A fitted model's guesses for possibly hypothetical materials (not first-principles results)

At the ML-r2SCAN+U on a learned potential's paths level, Li_i diffusion in lithium cadmium vanadate [Cmcm] (ion charge: 3, path: the easiest) shows a migration energy barrier of 0.4 eV.
At the ML-r²SCAN level, Ag2Nb [Fd-3m] shows a free-carrier plasma frequency of 4.7 eV.
According to ML-RPBE, Sn3Ta12Al (114) [P4/mmm] has an adsorption energy of atomic hydrogen at the GGA-RPBE level of -1.0 eV.
At the ML-r²SCAN level, Br in the Ta matrix (T = 850 K) shows a GB segregation free energy of -1.5 eV.
At the ML-HSE06 level, UYO4 [I41/amd] shows a predicted VBM–CBM gap of 2.3 eV.
At the ML-PBEsol + spin-orbit coupling level, TaGaZr [P-62c] shows a room-temperature resistivity of 68 micro-ohm cm.
According to ML-r²SCAN, MgSc2Ge2 [C2/m] has a free-carrier plasma frequency of 2.1 eV.
According to ML-r²SCAN, ZrO2 covered by Ni3Au (remark: a learned potential made the glass) has an unrelaxed work of separation of 1.3 J m⁻².
According to ML-r²SCAN, TlWAsO6 [Ima2] has an isotropic average of the lattice thermal conductivity tensor at 300 K without isotopic disorder (phonon Boltzmann equation, r2SCAN meta-GGA) of 1.7 W m-1 K-1.
According to ML-r²SCAN, Au8Bi7AlS24 [Pm] has a predicted VBM–CBM gap of 0.6 eV.
According to ML-r²SCAN, Co13In8Ti3Sb3As9 [R-3m] has a free-carrier plasma frequency of 1.8 eV.
According to ML-r²SCAN, ordered PaSn0.5Ge2.5Sb0.5As1.5 [R-3m] has a K0 of 75 GPa.
According to ML-HSE06, MgGdKOF4 [P2/c] has a predicted VBM–CBM gap of 6.3 eV.
At the ML-r²SCAN level, Cr in dilute solid solution in elemental rhodium shows a ΔH_sol (elemental solute reference) of -0.6 eV.
At the ML-r²SCAN level, Hf4GeN2 (023) [Cmcm] shows a work function of 3.6 eV.
According to ML-r²SCAN, Mo3FeO6 [Iba2] has a K0 of 190 GPa.